{"compound": "Ga2Cu3GeMo3Ru2Rh", "space_group": "Cm", "method": "ML-r²SCAN", "interband ε2 at 1 eV": 38.7}
{"compound": "Zr5TiN6", "space_group": "C2/m", "method": "ML-r²SCAN", "interband ε2 at 1 eV": 5.9}
{"compound": "Ba2HfPd3Sb4", "space_group": "P-4m2", "method": "ML-r²SCAN", "interband ε2 at 1 eV": 13.4}
{"compound": "CaNbIr2", "space_group": "P4/mmm", "method": "ML-r²SCAN", "interband ε2 at 1 eV": 24.4}
{"compound": "TiInPtAl", "space_group": "F-43m", "method": "ML-r²SCAN", "interband ε2 at 1 eV": 29.9}
{"compound": "ZrMoAu", "space_group": "Pnma", "method": "ML-r²SCAN", "interband ε2 at 1 eV": 39.0}
{"compound": "HfNbCrCo9Pt7", "space_group": "P-4m2", "method": "ML-r²SCAN", "interband ε2 at 1 eV": 46.7}
{"compound": "IrPt3Si4", "space_group": "Pm", "method": "ML-r²SCAN", "interband ε2 at 1 eV": 9.6}
{"compound": "ScRu2", "space_group": "I4/mmm", "method": "ML-r²SCAN", "interband ε2 at 1 eV": 48.2}
{"compound": "La3Ru4Sn13", "space_group": "Pm-3n", "method": "ML-r²SCAN", "interband ε2 at 1 eV": 24.8}
{"compound": "magnesium silver antimonide", "space_group": "P63/mmc", "method": "ML-r²SCAN+rVV10", "interband ε2 at 1 eV": 4.30}
{"compound": "YIrGe2", "space_group": "Immm", "method": "ML-r²SCAN", "interband ε2 at 1 eV": 22.3}
{"compound": "LaPt4V8", "space_group": "I4/mmm", "method": "ML-r²SCAN", "interband ε2 at 1 eV": 45.4}
{"compound": "Sc2WGe3", "space_group": "Cm", "method": "ML-r²SCAN", "interband ε2 at 1 eV": 32.1}
{"compound": "Pd3Ge2As", "space_group": "Cmc21", "method": "ML-r²SCAN", "interband ε2 at 1 eV": 41.9}
{"compound": "Pa2Co3Si", "space_group": "P63/mmc", "method": "ML-r²SCAN", "interband ε2 at 1 eV": 46.9}